In place of calculations or measurements, all entries below give a machine-learned model's estimate of what the named method would yield. Some random noise has been added.

Property: overall binding energy; system: the vacancy-dopant cluster S4V in Ge (remark: all defects neutral); surrogate HSE06 value: 8.8 eV.
Evaluating the trap binding energy (last interstitial only, all species neutral, positive if trapped) for interstitial Au held at the dopant-decorated vacancy Al2V in germanium with surrogate HSE06 gives about 4.80 eV.
Going by surrogate HSE06, the total neutral-cluster binding energy for a vacancy whose nearest neighbours include two In and two N in Ge (Fd-3m) should be about 4.9 eV.
In the surrogate HSE06 description of interstitial Ni held at a complex of one vacancy and one Zn on adjoining lattice sites in silicon, the trap binding energy (last interstitial only, all species neutral, positive if trapped) is 3.2 eV.
